Output of a DFT surrogate for possibly hypothetical materials (not first-principles results).

## tetragonal W3Pa6Ra5Ba10O36 (P4/mmm)
ML-r²SCAN+U results
G-modulus: 59 GPa